Estimates, from a fitted model

Table. ML-estimated atomic volume [Å³].
C2/m Ta2MnSe6: 22.3
RbIn₂PSe₂S₃: 27.7
ScTlSb₂S₆: 24.5
Sb₅S₅Cu: 24.6
MnCu₂GeC₆S₅N₆: 20.5
Cs₂ZnF₅: 20.4
Zr₆BBi₂: 21.2
CSbON₂Se₂F₅: 17.35
P63/mcm V5OF3: 11.47
Ga₂GeH₂SO₉: 10.37
ClN3Nd6O4: 17.41
Cmcm Nb3SrO: 17.71
Cd₃Sb₄(OF)₆: 15.49
NaLi₂NO₃: 11.24
AgHf₂RhF₁₁: 15.15
monoclinic Cs₂NbF₇ (C2/c, no. 15): 19.09